Surrogate-model predictions

Formula	Functional	Remark	Result
ScGe2(010) (Cmcm) on ZnAs2(100) (P21/c)	ML-r²SCAN+rVV10	this method failed a lab check: work of separation	work of separation per unit area 1.21 J/m2
MgSiAs2(110) (I-42d) on CdSiAs2(110) (I-42d)	ML-r²SCAN+rVV10	-	work of separation per unit area 1.49 J/m2
SiGe(110) (F-43m) on Ge(100) (Fd-3m)	ML-r²SCAN+rVV10	-	work of separation per unit area 1.89 J/m2
Pm-3m Pd3Sn(110) on P63/m Si3N4(10-10)	ML-r²SCAN+rVV10	this method failed a lab check: work of separation	work of separation per unit area 2.61 J/m2
P63/mcm Zr5Al3C(10-10) on P-3m1 PtSe2(0001)	ML-r²SCAN+rVV10	-	work of separation per unit area 1.54 J/m2
P6/mmm YSi2(11-20) on R-3m NaTmS2(0001)	ML-r²SCAN+rVV10	this method failed a lab check: work of separation	work of separation per unit area 0.77 J/m2
Au(100) (Fm-3m) on YB12(100) (Fm-3m)	ML-r²SCAN+rVV10	-	work of separation per unit area 2.21 J/m2
Pm-3m LaPd3(111) on Fm-3m Al(100)	ML-r²SCAN+rVV10	-	work of separation per unit area 2.63 J/m2
Fm-3m InTe(111) on P212121 KAs(010)	ML-r²SCAN+rVV10	this method failed a lab check: work of separation	work of separation per unit area 0.43 J/m2
I4/m Nb5Te4(110) on P63/mmc Tb(0001)	ML-r²SCAN+rVV10	-	work of separation per unit area 1.83 J/m2
YRh2(111) (Fd-3m) on MgF2(101) (P42/mnm)	ML-r²SCAN+rVV10	this method failed a lab check: work of separation	work of separation per unit area 1.1 J/m2
TbAs(100) (Fm-3m) on Ba3TiS5(001) (I4/mcm)	ML-r²SCAN+rVV10	this method failed a lab check: work of separation	work of separation per unit area 0.7 J/m2
ZrPtGe(101) (Pnma) on Hf2S(10-10) (P63/mmc)	ML-r²SCAN+rVV10	-	work of separation per unit area 2.75 J/m2
ScGe(111) (Cmcm) on K(100) (Im-3m)	ML-r²SCAN+rVV10	-	work of separation per unit area 0.66 J/m2
Ta3B2(110) (P4/mbm) on SnSe2(0001) (P-3m1)	ML-r²SCAN+rVV10	this method failed a lab check: work of separation	work of separation per unit area 3.39 J/m2
TlBiTe2(0001) (R-3m) on RuSb2(110) (Pnnm)	ML-r²SCAN+rVV10	-	work of separation per unit area 0.49 J/m2
CrB(111) (Cmcm) on In(110) (I4/mmm)	ML-r²SCAN+rVV10	-	work of separation per unit area 1.96 J/m2
Ta2Si(112) (I4/mcm) on VTc(110) (Pm-3m)	ML-r²SCAN+rVV10	-	work of separation per unit area 4.75 J/m2
Cu(111) on W2C(111) (ζ-Fe2N structure)	ML-r²SCAN+rVV10	this method has passed no lab check, and failed one on pairs that react	interface separation energy 3.15 J/m2
Ca3SnO(100) (Pm-3m) on ZnAl2S4(100) (Fd-3m)	ML-r²SCAN+rVV10	-	work of separation per unit area 1.24 J/m2
ZrS(001) (P4/nmm) on AlSb(110) (F-43m)	ML-r²SCAN+rVV10	this method failed a lab check: work of separation	work of separation per unit area 0.38 J/m2
ilmenite-type MgTiO3(10−14) with a Ti(0001) overlayer	ML-r²SCAN+rVV10	this method failed a lab check: a work of adhesion's change between two substrates	interface separation energy 2.43 J/m2
P-3m1 MgI2(0001) on P-3m1 Ge2Sb2Te5(0001)	ML-r²SCAN+rVV10	-	work of separation per unit area 0.23 J/m2
Sn(110) (I41/amd) on Ir2P(100) (Fm-3m)	ML-r²SCAN+rVV10	-	work of separation per unit area 3.75 J/m2
IrGe(001) (Pnma) on HgIn(10-14) (R-3m)	ML-r²SCAN+rVV10	-	work of separation per unit area 1.88 J/m2
CoSi2(111) (Fm-3m) on SrTiN2(001) (P4/nmm)	ML-r²SCAN+rVV10	this method failed a lab check: work of separation	work of separation per unit area 1.02 J/m2
Nd2O2Se(01-11) (P-3m1) on MgGeP2(001) (I-42d)	ML-r²SCAN+rVV10	-	work of separation per unit area 0.84 J/m2
Bi(01-12) (R-3m) on MnF2(100) (P42/mnm)	ML-r²SCAN+rVV10	this method failed a lab check: work of separation	work of separation per unit area 0.33 J/m2
Ni2Ge(001) (Pnma) on ZnSnF6(01-12) (R-3)	ML-r²SCAN+rVV10	this method failed a lab check: work of separation	work of separation per unit area 0.72 J/m2
Pnma SrCaSi(100) on P2/c ZnWO4(010)	ML-r²SCAN+rVV10	-	work of separation per unit area 1.1 J/m2
P63/mmc Hf(0001) on P-3m1 Li2CeP2(0001)	ML-r²SCAN+rVV10	this method failed a lab check: work of separation	work of separation per unit area 2.04 J/m2
SrNbO3(010) (Pnma) on LaAsTe(001) (Pnma)	ML-r²SCAN+rVV10	this method failed a lab check: work of separation	work of separation per unit area 1.46 J/m2